ML estimates for possibly hypothetical materials (not calculations).

Compound; Symmetry; Method; Magnetization M [Bohr magnetons per atom]
CsBi2S4; R-3m; ML-r2SCAN+rVV10; 0.000